Machine-learning estimates, not calculations

MoO2 (010) (P2_1/c)/CaAg (010) (Cmcm) interface by ML-estimated r2SCAN+rVV10 → ideal work of separation 2.07 J m-2
TiTe2 (0001) (P-3m1)/LaRhO3 (110) (Pnma) interface by ML-estimated r2SCAN+rVV10 (remark: this method failed a lab check: work of separation) → ideal work of separation 0.72 J m-2
YZn (100) (Pm-3m)/CaZnF4 (101) (I4_1/a) interface by ML-estimated r2SCAN+rVV10 (remark: this method failed a lab check: work of separation) → ideal work of separation 2.55 J m-2
MoGe2 (001) (Pnma)/MoP (10-11) (P-6m2) interface by ML-estimated r2SCAN+rVV10 → ideal work of separation 3.51 J m-2
Ti (10-10) (P6_3/mmc)/Ti2AlN (10-10) (P6_3/mmc) interface by ML-estimated r2SCAN+rVV10 → ideal work of separation 3.15 J m-2
TiRu (100) (Pm-3m)/Cu2SnS3 (010) (Cc) interface by ML-estimated r2SCAN+rVV10 (remark: this method failed a lab check: work of separation) → ideal work of separation 3.29 J m-2
Zr2Se (110) (Pnnm)/Fe3Al2Si4 (010) (Cmcm) interface by ML-estimated r2SCAN+rVV10 → ideal work of separation 3.47 J m-2
IrGe4 (10-11) (P3_121)/CaTe (100) (Fm-3m) interface by ML-estimated r2SCAN+rVV10 (remark: this method failed a lab check: work of separation) → ideal work of separation 0.78 J m-2
P4/nmm Ta2Se(001) on F-43m BP(110) by ML-estimated r2SCAN+rVV10 (remark: this method failed a lab check: work of separation) → ideal work of separation 0.37 J m-2
YRh2 (111) (Fd-3m)/CuAu (110) (P4/mmm) interface by ML-estimated r2SCAN+rVV10 → ideal work of separation 3.31 J m-2
NbIr (100) (P4/mmm)/Nb3B2 (100) (P4/mbm) interface by ML-estimated r2SCAN+rVV10 → ideal work of separation 5.66 J m-2
Tl (10-11) (P6_3/mmc)/SrGa4 (112) (I4/mmm) interface by ML-estimated r2SCAN+rVV10 → ideal work of separation 0.93 J m-2
Cu (110) (Fm-3m)/LuNiSb (110) (F-43m) interface by ML-estimated r2SCAN+rVV10 (remark: this method failed a lab check: work of separation) → ideal work of separation 2.74 J m-2
Ru (0001) (P6_3/mmc)/HoTl (110) (Pm-3m) interface by ML-estimated r2SCAN+rVV10 → ideal work of separation 3.42 J m-2
Ti2O (0001) (P-3m1)/SrZn2P2 (0001) (P-3m1) interface by ML-estimated r2SCAN+rVV10 (remark: this method failed a lab check: work of separation) → ideal work of separation 2.77 J m-2
TaS3 (10-2) (P2_1/m)/AgAlS2 (101) (I-42d) interface by ML-estimated r2SCAN+rVV10 (remark: this method failed a lab check: work of separation) → ideal work of separation 0.3 J m-2
Nb3Si2 (100) (P4/mbm)/In (101) (I4/mmm) interface by ML-estimated r2SCAN+rVV10 → ideal work of separation 2.35 J m-2
TaSb2 (10-1) (C2/m)/ZnV2O6 (001) (C2/m) interface by ML-estimated r2SCAN+rVV10 (remark: this method failed a lab check: work of separation) → ideal work of separation 0.56 J m-2
Ni3P (100) (I-4)/TiIr3 (100) (Pm-3m) interface by ML-estimated r2SCAN+rVV10 → ideal work of separation 4.44 J m-2
WTe2 (001) (Pmn2_1)/Co (10-10) (P6_3/mmc) interface by ML-estimated r2SCAN+rVV10 → ideal work of separation 1.13 J m-2
MoS2 (0001) (P6_3/mmc)/CeO2 (111) (Fm-3m) interface by ML-estimated r2SCAN+rVV10 → ideal work of separation 0.42 J m-2
P63/mmc PtSb(10-11) on Fm-3m NaCl(110) by ML-estimated r2SCAN+rVV10 (remark: this method failed a lab check: work of separation) → ideal work of separation 0.51 J m-2
Zr5Si3 (10-11) (P6_3/mcm)/KYS2 (10-14) (R-3m) interface by ML-estimated r2SCAN+rVV10 (remark: this method failed a lab check: work of separation) → ideal work of separation 1.33 J m-2
Fm-3m LaTe(100) on Fm-3m RbI(100) by ML-estimated r2SCAN+rVV10 (remark: this method failed a lab check: work of separation) → ideal work of separation 0.27 J m-2
ZnS (110) (F-43m)/GaN (11-20) (P6_3mc) interface by ML-estimated r2SCAN+rVV10 → ideal work of separation 0.64 J m-2
Ca (100) (Fm-3m)/RuO2 (110) (P4_2/mnm) interface by ML-estimated r2SCAN+rVV10 → ideal work of separation 3.6 J m-2
CuPd (110) on a Sr-terminated orthorhombic perovskite-type SrHfO3 (010) substrate by ML-estimated r2SCAN+rVV10 (remark: this method failed a lab check: a work of adhesion's change between two substrates) → ideal work of separation 1.14 J m-2
TaMoN (001) (P4/nmm)/Ti5Se4 (110) (I4/m) interface by ML-estimated r2SCAN+rVV10 → ideal work of separation 1.15 J m-2
Ti (0001) on a MnP-type NiGe (111) substrate by ML-estimated r2SCAN+rVV10 (remark: this method has passed no lab check, and failed one on pairs that react) → ideal work of separation 4.2 J m-2
Pnma CoB(001) on Fd-3m NdMg2(111) by ML-estimated r2SCAN+rVV10 → ideal work of separation 3.52 J m-2
Bi2O2Se (112) (I4/mmm)/NdSF (001) (P4/nmm) interface by ML-estimated r2SCAN+rVV10 → ideal work of separation 0.5 J m-2
MgCu2 (100) (Fd-3m)/InBi (001) (P4/nmm) interface by ML-estimated r2SCAN+rVV10 → ideal work of separation 1.69 J m-2